ML estimates for real and hypothetical materials (not calculations):

We ran ML-r2SCAN on dilute-limit Fe incorporation in W (Im-3m) and found that its solution energy relative to the elemental solute is 0.96 eV.
When LiZr3PW4O18 (C2/c) is calculated with ML-r2SCAN, the static ε_r is 20.5.
We ran ML-r2SCAN on V3Ir (Ibam) and found that its Drude plasma energy ħΩ_p is 4.06 eV.
When a-Mo78Fe22 is calculated with ML-r2SCAN (remark: a learned potential made the glass; the modulus is about 15% above a fully relaxed glass's), the Young's modulus of elasticity is 160 GPa.
When the Bi(0001)/PbF2(110) (fluorite structure) interface is calculated with ML-r2SCAN+rVV10 with HSE06 band edges, the electron injection barrier is 2.53 eV.
We ran ML-r2SCAN on the (10-10) surface of MgTa3N4 (P63/mmc) and found that its nitrogen adsorption energy calculated with the r²SCAN functional is -1.89 eV.
When a F-43m AlP(110)/Fm-3m LaH2(110) junction, coincidence cell 4 is calculated with ML-r2SCAN+rVV10 (remark: this method failed a lab check), the separation work is 1.62 J m-2.
When NiPtGeSi (P21/m) is calculated with ML-r2SCAN, the Drude plasma energy ħΩ_p is 5.04 eV.
When the (02-21) surface of MgSi4C4O (P3m1) is calculated with ML-r2SCAN, the surface energy σ is 3.11 J m-2.
When the Ti(0001)/ZrSiO4(100) (zircon structure) interface is calculated with ML-r2SCAN+rVV10 with HSE06 band edges, the electron injection barrier is 1.63 eV.
We ran ML-r2SCAN+rVV10 on non-crystalline Mg0.58Si0.42O0.83N0.39 (remark: a learned potential made the glass) and found that its Young's modulus of elasticity is 136 GPa.
We ran an ML model of an optimally tuned hybrid with spin-orbit coupling on CuAl3As2S2 (P-1) and found that its predicted E_g is 2.39 eV.
When NH4Li2Tl3Be2InAlF14 (P1) is calculated with ML-r2SCAN, the bulk modulus B_0 is 30.7 GPa.
When the (101) surface of Ca3Nb2O7 (I4/mmm) is calculated with ML-r2SCAN, the electron work function is 2.50 eV.
When dilute-limit Ir incorporation in alpha-Cr is calculated with ML-r2SCAN, the solution energy relative to the elemental solute is 0.01 eV.
When non-crystalline Al0.64Hf0.36O0.75N0.62 is calculated with ML-r2SCAN+rVV10 (remark: a learned potential made the glass), the density is 6.09 g/cm^3.